Estimates, from a fitted model

Columns: ML-estimated thermal conductivity [W/(cm K)]; ML-estimated Debye temperature [kelvins]; ML-estimated formation enthalpy [eV/atom]; ML-estimated indentation hardness [GPa]; ML-estimated volume per atom V₀ [Å³]
NbPS4 | 0.030, 237, -0.68, 2.1, 22
BeSiP2 | 0.65, 657, -0.50, 13, 16.5
PdCdBi | 0.23, 174, -0.31, 2.4, 21
Ca3Pt2S7 | 0.027, 262, -1.30, 3.0, 21
BaF6 | 0.011, 203, -1.76, 1.0, 15.4
Br9Cs3Sc2 | 0.0056, 140, -2.11, 0.79, 35
Cs3CrCl6 | 0.0058, 152, -2.00, 1.0, 33
Co1.49Sn0.51O3 | 0.067, 488, -1.47, 11, 10.3
Ag3NaSe2 | 0.0036, 170, -0.42, 0.49, 22
N2Ni | 0.32, 632, 0.24, 14, 8.3
Nb0.9S2V0.1 | 0.055, 305, -1.18, 4.3, 19.2
GaNaSe2 | 0.016, 207, -1.02, 1.3, 24
In2Li2O7W | 0.027, 416, -2.15, 5.9, 11.2
MoO12Ta6 | 0.030, 419, -2.66, 14, 12.0
P0.3Cr0.7N0.98 | 0.16, 777, -0.60, 19, 9.4
Sb2Sn2Te5 | 0.0054, 168, -0.24, 0.62, 32
SnRu2P2 | 0.11, 362, -0.49, 8, 15.7
P-3m1 Rb0.26K1.74IrF6 | 0.016, 221, -2.39, 2.3, 15.4
ZnSb4S7 | 0.010, 222, -0.38, 1.2, 24
LiMgSn | 0.25, 298, -0.33, 2.6, 22
SnAg2CdO4 | 0.036, 244, -1.07, 3.7, 14.9
Ba0.92Ni4Sn4.28Sb7.72 | 0.15, 263, -0.31, 5.0, 24
Hg3Si2Te6 | 0.0064, 130, -0.16, 1.0, 31
B2Co2PbO6 | 0.026, 374, -1.90, 5.7, 11.3